Q: What does ML-r2SCAN+rVV10 give for a-In<sub>23</sub>Ga<sub>10.5</sub>Ge<sub>5.4</sub>O<sub>61.1</sub> (remark: a learned potential made the glass)?
A: The density is 6.15 g/cm³.

Q: What does ML-r2SCAN+rVV10 give for a-Hf<sub>36.1</sub>Mg<sub>5.4</sub>O<sub>20.5</sub>N<sub>38</sub> (remark: a learned potential made the glass)?
A: The density is 9.56 g/cm³.

Q: What does ML-r2SCAN+rVV10 give for a-Ti<sub>15.8</sub>Al<sub>11.3</sub>Zr<sub>6.3</sub>Ge<sub>1.8</sub>O<sub>64.8</sub> (remark: a learned potential made the glass)?
A: The density is 4.08 g/cm³.

Q: What does ML-r2SCAN+rVV10 give for amorphous Zn56Sn30In14 oxide (remark: a learned potential made the glass)?
A: The density is 6.23 g/cm³.

Task: estimate the ML-r2SCAN+rVV10 result for a-Zr<sub>14.1</sub>Sn<sub>13.4</sub>La<sub>6.9</sub>O<sub>65.5</sub> (remark: a learned potential made the glass).
Answer: density 6.01 g/cm³

Task: estimate the ML-r2SCAN+rVV10 result for a-Hf<sub>21</sub>Zr<sub>11</sub>Si<sub>1.3</sub>O<sub>66.7</sub> (remark: a learned potential made the glass).
Answer: density 7.91 g/cm³

Q: What does ML-r2SCAN+rVV10 give for amorphous gallium-arsenic-tellurium-sulfur (12 at.% Ga, 3 at.% As, 62 at.% Te and 23 at.% S) (remark: a learned potential made the glass)?
A: The density is 5.03 g/cm³.

Task: estimate the ML-r2SCAN+rVV10 result for a-Al<sub>20.8</sub>La<sub>12</sub>Ga<sub>7.2</sub>O<sub>60</sub> (remark: a learned potential made the glass).
Answer: density 4.58 g/cm³

Q: What does ML-r2SCAN+rVV10 give for amorphous Zr51Zn28Hf12Ta9 oxide (remark: a learned potential made the glass)?
A: The density is 6.42 g/cm³.

Task: estimate the ML-r2SCAN+rVV10 result for a-Hf<sub>25.2</sub>Na<sub>6.7</sub>W<sub>3.6</sub>O<sub>64.5</sub> (remark: a learned potential made the glass).
Answer: density 8.09 g/cm³

Task: estimate the ML-r2SCAN+rVV10 result for amorphous arsenic-antimony-tellurium (41 at.% As, 23 at.% Sb and 36 at.% Te) (remark: a learned potential made the glass).
Answer: density 5.58 g/cm³

Q: What does ML-r2SCAN+rVV10 give for amorphous arsenic-antimony-selenium (6 at.% As, 19 at.% Sb and 75 at.% Se) (remark: a learned potential made the glass)?
A: The density is 4.78 g/cm³.

Q: What does ML-r2SCAN+rVV10 give for amorphous SiTeAlOxNy (Si:Te:Al = 71:17:12, O:N = 87:13) (remark: a learned potential made the glass)?
A: The density is 3.02 g/cm³.

Q: What does ML-r2SCAN+rVV10 give for a-Hf<sub>15</sub>Al<sub>13.9</sub>Si<sub>6.8</sub>O<sub>64.3</sub> (remark: a learned potential made the glass)?
A: The density is 5.95 g/cm³.

Task: estimate the ML-r2SCAN+rVV10 result for amorphous Al54Fe24Si22 oxide (remark: a learned potential made the glass).
Answer: density 3.33 g/cm³

Q: What does ML-r2SCAN+rVV10 give for a-In<sub>22.2</sub>Si<sub>8.6</sub>Al<sub>4.7</sub>Zn<sub>3.5</sub>O<sub>61</sub> (remark: a learned potential made the glass)?
A: The density is 5.38 g/cm³.

Task: estimate the ML-r2SCAN+rVV10 result for amorphous germanium-arsenic-tellurium (43 at.% Ge, 31 at.% As and 26 at.% Te) (remark: a learned potential made the glass).
Answer: density 5.28 g/cm³

Task: estimate the ML-r2SCAN+rVV10 result for a-Ti<sub>26.3</sub>Si<sub>7</sub>O<sub>66.7</sub> (remark: a learned potential made the glass).
Answer: density 3.49 g/cm³

Task: estimate the ML-r2SCAN+rVV10 result for a-Zn<sub>17.8</sub>Sn<sub>11.2</sub>Al<sub>7</sub>Ga<sub>5.4</sub>O<sub>58.7</sub> (remark: a learned potential made the glass).
Answer: density 5.52 g/cm³

Q: What does ML-r2SCAN+rVV10 give for amorphous Hf83Sc9Si8 oxide (remark: a learned potential made the glass)?
A: The density is 8.52 g/cm³.

Task: estimate the ML-r2SCAN+rVV10 result for amorphous arsenic-antimony-tellurium-selenium (18 at.% As, 6 at.% Sb, 50 at.% Te and 26 at.% Se) (remark: a learned potential made the glass).
Answer: density 5.29 g/cm³

Q: What does ML-r2SCAN+rVV10 give for amorphous germanium-tellurium-selenium (28 at.% Ge, 26 at.% Te and 46 at.% Se) (remark: a learned potential made the glass)?
A: The density is 4.65 g/cm³.

Q: What does ML-r2SCAN+rVV10 give for a-In<sub>23</sub>Sn<sub>11.2</sub>Ge<sub>3</sub>O<sub>62.8</sub> (remark: a learned potential made the glass)?
A: The density is 6.62 g/cm³.

Task: estimate the ML-r²SCAN result for nickel-iridium-boron metallic glass (53 at.% Ni, 15 at.% Ir and 32 at.% B) (remark: a learned potential made the glass).
Answer: density 10.79 g/cm³